Machine-learning estimates, not calculations

Calculations on a film of I4/mcm Nb5Si3(100) on Pnma Ca2Si(011) with ML-predicted r2SCAN+rVV10 (remark: this method failed a lab check: work of separation) yield a work of separation of 1.98 J/m2.
With ML-predicted r2SCAN+rVV10, we obtain for Fm-3m TbTe(100) on Pnma TiSi(210) a work of separation of 1.18 J/m2.
Calculations on a film of I4/mmm La2BiO2(103) on R3m KNO3(11-20) with ML-predicted r2SCAN+rVV10 (remark: this method failed a lab check: work of separation) yield a work of separation of 0.69 J/m2.
With ML-predicted r2SCAN+rVV10, we obtain for a film of R-3m PtCoO2(01-12) on I4/mmm Y2BiO2(001) a work of separation of 3.07 J/m2.
With ML-predicted r2SCAN+rVV10, we obtain for a film of Ibam Ba2ZnSb2(010) on Pnma SrCO3(101) a work of separation of 0.86 J/m2.
With ML-predicted r2SCAN+rVV10, we obtain for a film of P4_2/mnm V8N(100) on P4/mmm PdHg(111) a work of separation of 3.71 J/m2.
With ML-predicted r2SCAN+rVV10, we obtain for a film of P6_3/mmc Ti2AlN(0001) on Cmcm CsCuO(110) (remark: this method failed a lab check: work of separation) a work of separation of 0.63 J/m2.
Calculations on a film of Pm-3m CoGa(110) on R-3m LiCoO2(10-14) with ML-predicted r2SCAN+rVV10 (remark: this method failed a lab check: work of separation) yield a work of separation of 1.6 J/m2.
With ML-predicted r2SCAN+rVV10, we obtain for a film of Cmcm TiSi2(010) on Fm-3m LuS(100) a work of separation of 2.06 J/m2.
Calculations on a film of Pm-3m NdCd(100) on P-31m Ta2N(10-10) with ML-predicted r2SCAN+rVV10 yield a work of separation of 3.18 J/m2.
With ML-predicted r2SCAN+rVV10, we obtain for a film of Pnma Ru2Si(010) on Pm-3m PdCu3(110) a work of separation of 3.53 J/m2.
With ML-predicted r2SCAN+rVV10, we obtain for Ti(0001) bonded to BaO-terminated BaTiO3(001) (cubic perovskite structure) (remark: this method failed a lab check: a work of adhesion's change between two substrates) a work of separation of 1.4 J/m2.